Machine-learning estimates, not calculations

crystal & symmetry & system & functional & remark & result \\
\hline
Si2N2O & Cmc21 & nearest-neighbour configuration of S on the O sublattice and a single Se atom replacing O & ML-estimated HSE06 & shallow levels aren't counted & thermodynamic 0/-2 level above the valence band 6.07 eV \\
InP & F-43m & migration of interstitial Mo, zinc-blende, charge +1 & estimated HSE06 & - & migration energy 1.18 eV \\
α-Al2O3 & - & substitutional Mo on the Al site next to Ca occupying one Al site & ML-predicted HSE06 & shallow levels aren't counted & ε(-1/-2) above the valence band maximum 6.71 eV \\
Ga2O3 & C2/m & -1 state of Nb_Ga with a neighbouring V_Ga, β-phase & surrogate HSE06 & - & migration energy 2.45 eV \\
wurtzite ZnO & - & N at a site normally held by O directly beside the Sc_Zn substitutional defect & ML-predicted HSE06 & shallow levels aren't counted & distance of the +1/0 level below the conduction band 1.83 eV \\
diamond cubic Si & Fd-3m & Au on Si's site next to Sn on Si's site & estimated HSE06 & - & binding energy of the pair in charge state 0 0.22 eV \\
cubic BN & - & In_B-N_i pair & ML-estimated HSE06 & - & binding energy of the neutral pair 0.14 eV \\
molybdenite (MoS2) & P63/mmc & Mo vacancy directly beside a single Na interstitial & surrogate HSE06 & - & defect-pair binding energy for v_Mo(-3) + Na_i(+1) → v_Mo–Na_i(-2) 1.85 eV \\
zinc-blende SiGe & F-43m & Be replacing a Si atom paired with O substituting for Ge, an ordered alloy & ML-HSE06 & shallow levels aren't counted & 0/-1 level, VBM-referenced 0.94 eV \\
baddeleyite (ZrO2) & - & nearest-neighbor pair of substitutional tungsten on the zirconium sublattice and manganese replacing a zirconium atom & ML-estimated HSE06 & shallow levels aren't counted & -1/-2 charge-state transition energy above the VBM 4.04 eV \\
quartz (SiO2) & P3221 & complex of a single Cr interstitial and one N atom in an interstitial position at nearest-neighbour separation & surrogate HSE06 & - & binding energy with the Fermi level at the conduction band's bottom 0.48 eV \\
cubic diamond (C) & - & B occupying one C site and Ga on the C sublattice on neighbouring sites & estimated HSE06 & shallow levels aren't counted & energy of the +1/0 transition above the valence band top 0.13 eV \\